# Surrogate-model predictions for real and hypothetical materials (not simulated directly)

[ML-r2SCAN+D3] amorphous As54Sb5Se41 (remark: a learned potential made the glass): formation energy per atom = 0.02 eV per atom
[ML-r2SCAN+rVV10] C16H15N3S2 (space group P2_1/m), neutral H-site vacancy, μ_H at the H-rich limit: E_f = 1.77 eV
[ML-HSE06] RbKThBr6 (space group P-31c): predicted band gap E_g = 5.68 eV
[ML-r2SCAN] Bi2O3 (space group P21/m), (101) surface: surface energy per unit area = 0.23 J m⁻²
[ML-r2SCAN on a learned potential's paths] cesium peroxide (space group Pnnm), O vacancy migration, ion charge: -2, path: the easiest: migration energy barrier = 0.90 eV
[ML-HSE06 + SOC] InAs/In0.5Ga0.5As0.8125P0.1875 interface (substrate: InP(001)) (remark: this method failed a lab check): conduction-band edge of the second layer above that of the first layer = 0.28 eV
[ML-r2SCAN+rVV10] 1L MoS2/PtTe: unrelaxed work of adhesion = 0.33 J m⁻²
[ML-r2SCAN] Sr8La3YIr4O24 (space group P3m1): ΔH_f = -2.55 eV per atom
[ML-r2SCAN+rVV10 with HSE06 band edges] Pd (001)–YPO4 (100) interface: Schottky barrier Φ_n = 4.22 eV
[ML-r2SCAN] amorphous Si31.4Al2.9Zr2.2O47.6N15.9 (remark: a learned potential made the glass): total dielectric constant (electronic + ionic) = 5.74
[ML-r2SCAN] amorphous (Hf0.79Si0.14Ge0.07)O2 (remark: a learned potential made the glass): total dielectric constant (electronic + ionic) = 15.4
[ML-r2SCAN+rVV10] Cmc21 Ag2GeS3(100) on F-43m BN(110) (remark: this method failed a lab check): interfacial work of separation = 0.30 J m⁻²
[ML-r2SCAN] amorphous Si26.6Ti13.1O22.3N38 (remark: a learned potential made the glass): total dielectric constant (electronic + ionic) = 12.5
[ML-HSE06] Ga2SeO6 (space group P4_2/mnm): predicted band gap E_g = 2.34 eV
[ML-r2SCAN] SnC3O3 (space group P-1): ε_s = 11.5
[ML-HSE06 + SOC] GaAs1−xPx (x = 0.1875)/GaAs1−xPx (x = 0.875) interface (substrate: GaAs(001)) (remark: this method failed a lab check): conduction-band edge of the second layer above that of the first layer = -0.03 eV
[ML-HSE06 + SOC] InxGa1−xN (x = 0.25)/AlxGa1−xN (x = 0.625) interface (substrate: GaN(0001)) (remark: this method failed a lab check): conduction-band edge of the second layer above that of the first layer = 1.42 eV
[ML-r2SCAN] Ra2CeZn2O6 (space group P-3m1): orientation-averaged linear expansion coefficient α(300 K) = 10.4 10⁻⁶/K
[ML-r2SCAN] TlTa–a-HfO2 interface (remark: a learned potential made the glass; this method failed a lab check): effective workfunction Φ_eff = 3.96 eV
[an ML model of a dielectric-dependent hybrid + SOC] PbSnO3/CaZrO3 interface (substrate: GdScO3(001)) (remark: this method failed a lab check): valence-band edge of the first layer above that of the second layer = 0.90 eV
[ML-r2SCAN with hybrid band edges] amorphous Hf0.7Al0.3O1.13N0.48 on GaN (remark: a learned potential made the glass; this method failed a lab check): conduction-band edge of the insulator above that of the semiconductor = 1.31 eV
[ML-r2SCAN] Ga2TeS2 (space group I4_1md), neutral S-site vacancy, μ_S at the S-rich limit: E_f = 2.63 eV
[ML-r2SCAN] NiPt12In3 (space group P4/mmm): intraband plasma frequency = 3.86 eV
[ML-r2SCAN] Lu3MgZrN5 (space group Cm): hole effective mass = 0.65 m0
[ML-r2SCAN with HSE06 band edges] NbSi2/N-terminated diamond (001) interface (remark: this method failed a lab check): Schottky barrier Φ_n = 3.11 eV
[ML-r2SCAN] C14H13NO7 (space group P21): ε_s = 4.20
[ML-r2SCAN] amorphous indium-germanium-selenium (5 at.% In, 13 at.% Ge and 82 at.% Se) (remark: a learned potential made the glass): total dielectric constant (electronic + ionic) = 9.4
[ML-r2SCAN+rVV10] YTi4Co5 (space group P4/mmm), (100) surface: surface energy per unit area = 2.54 J m⁻²
[ML-r2SCAN with HSE06 band edges] NaCl·H2O (space group Cmcm), O vacancy, in the growth that favours it most (remark: further charges may be stable): formation energy ΔE_f with the Fermi level at the center of the bandgap = 1.72 eV
[ML-r2SCAN] Sr3Si4 (space group C2/c), (10-1) surface: WF = 2.63 eV
[ML-r2SCAN] amorphous In23.5Ta9.7Ga2.9O63.9 (remark: a learned potential made the glass): total dielectric constant (electronic + ionic) = 17.3
[ML-r2SCAN+U] EuGdCuO4 (space group Fdd2): electron effective mass = 7.5 m0